Surrogate-model predictions

Calculations on Pna21 CdP2(100) on Pmc21 AlGaN2(010) [wurtzite (10-10)] with ML-r²SCAN+rVV10 yield a work of separation per unit area of 1.47 J/m².
Calculations on the hexagonal Ti2InN(0001)/vacancy-ordered double perovskite Cs2ZrCl6(111) interface with ML-r²SCAN+rVV10 (remark: this method failed a lab check: work of separation) yield a work of separation per unit area of 0.53 J/m².
Calculations on the tetragonal HgCdTe2(001) [zincblende (100)]/orthorhombic PbCl2(100) interface with ML-r²SCAN+rVV10 yield a work of separation per unit area of 0.25 J/m².
Calculations on the hexagonal Hf5Al3N(0001)/CrB-type NiB(111) interface with ML-r²SCAN+rVV10 yield a work of separation per unit area of 3.75 J/m².
Calculations on Pm-3m ThRh3(111) on P4/mmm TiAl(101) with ML-r²SCAN+rVV10 yield a work of separation per unit area of 4.37 J/m².
With ML-r²SCAN+rVV10, we obtain for the hexagonal SrPd5(10-10)/cubic FeNi3(100) interface a work of separation per unit area of 3.69 J/m².
Calculations on Cmcm YGe3(001) on P-421m BaS3(100) with ML-r²SCAN+rVV10 (remark: this method failed a lab check: work of separation) yield a work of separation per unit area of 1.25 J/m².
With ML-r²SCAN+rVV10, we obtain for the hexagonal Sc5Ge3(10-10)/tetragonal Zr3GeO8(103) interface (remark: this method failed a lab check: work of separation) a work of separation per unit area of 3.39 J/m².
Calculations on Pm-3n V3Sb(110) on P-62m SrAs(10-10) with ML-r²SCAN+rVV10 (remark: this method failed a lab check: work of separation) yield a work of separation per unit area of 2.56 J/m².
Calculations on the orthorhombic Ta5B6(010)/orthorhombic Ba2ZnBi2(010) interface with ML-r²SCAN+rVV10 (remark: this method failed a lab check: work of separation) yield a work of separation per unit area of 1.53 J/m².
With ML-r²SCAN+rVV10, we obtain for the trigonal ZrTe2(0001)/Td-WTe2(001) interface a work of separation per unit area of 0.29 J/m².
Calculations on the bcc Li(100)/orthorhombic ZrPtGe(001) interface with ML-r²SCAN+rVV10 yield a work of separation per unit area of 2.39 J/m².
Calculations on the perovskite CaSnO3(010)/rhombohedral Al2O3(0001) interface with ML-r²SCAN+rVV10 yield a work of separation per unit area of 2.36 J/m².
Calculations on the CrB-type TaB(010)/monoclinic MgV2O6(001) interface with ML-r²SCAN+rVV10 (remark: this method failed a lab check: work of separation) yield a work of separation per unit area of 3.12 J/m².
With ML-r²SCAN+rVV10, we obtain for the bcc Na(111)/hexagonal Hf(10-11) interface a work of separation per unit area of 1.22 J/m².
Calculations on Im-3m Na(111) on Pm-3m Sr3SnO(110) with ML-r²SCAN+rVV10 yield a work of separation per unit area of 0.56 J/m².
With ML-r²SCAN+rVV10, we obtain for P6/mmm SrAg5(0001) on Pm-3m Ti3AlC(100) a work of separation per unit area of 2.23 J/m².
Calculations on C2/m Pt3Si(11-1) on R-3c Cr2O3(01-12) with ML-r²SCAN+rVV10 (remark: this method failed a lab check: work of separation) yield a work of separation per unit area of 1.73 J/m².
With ML-r²SCAN+rVV10, we obtain for the hexagonal Tm(0001)/cubic NbC(100) interface a work of separation per unit area of 3.04 J/m².
With ML-r²SCAN+rVV10, we obtain for the monoclinic SrAl4O7(100)/trigonal SrMg2N2(10-11) interface a work of separation per unit area of 0.87 J/m².
With ML-r²SCAN+rVV10, we obtain for the tetragonal SnO2(100)/cubic KCl(100) interface a work of separation per unit area of 0.31 J/m².
With ML-r²SCAN+rVV10, we obtain for the L12 VRh3(110)/fcc Pd(100) interface a work of separation per unit area of 4.91 J/m².
Calculations on Pm-3m HfIr3(100) on Pnnm PtGe2(110) with ML-r²SCAN+rVV10 yield a work of separation per unit area of 3.99 J/m².
Calculations on Fm-3m PaN(100) on Fm-3m NaCl(110) with ML-r²SCAN+rVV10 (remark: this method failed a lab check: work of separation) yield a work of separation per unit area of 0.62 J/m².
With ML-r²SCAN+rVV10, we obtain for P63/mmc Ru(10-10) on Pnma LaAsTe(100) (remark: this method failed a lab check: work of separation) a work of separation per unit area of 2.41 J/m².
Calculations on the cubic Li3Sb(110)/tetragonal AlInP2(112) [zincblende (110)] interface with ML-r²SCAN+rVV10 yield a work of separation per unit area of 0.95 J/m².
With ML-r²SCAN+rVV10, we obtain for the delafossite PtCoO2(11-20)/orthorhombic RuSb2(101) interface (remark: this method failed a lab check: work of separation) a work of separation per unit area of 1.9 J/m².
With ML-r²SCAN+rVV10, we obtain for the cubic InAs(111)A/hexagonal BN(0001) interface a work of separation per unit area of 0.35 J/m².
With ML-r²SCAN+rVV10, we obtain for I-43d Y2C3(110) on R-3m NaYS2(0001) (remark: this method failed a lab check: work of separation) a work of separation per unit area of 0.93 J/m².
Calculations on the cubic LuPd(110)/tetragonal Zr9S2(001) interface with ML-r²SCAN+rVV10 yield a work of separation per unit area of 2.84 J/m².
With ML-r²SCAN+rVV10, we obtain for Pm-3m UO3(100) on F-43m TiPtGe(110) a work of separation per unit area of 2.15 J/m².
Calculations on the C49 ZrSi2(010)/C15 YPt2(110) interface with ML-r²SCAN+rVV10 yield a work of separation per unit area of 3.85 J/m².